# Predictions of a model fitted to DFT for known or invented materials (not first-principles results)

With ML-r²SCAN, we obtain for the (511) orthorhombic Pt3Bi2 surface (#65) a work function Φ of 4.28 eV.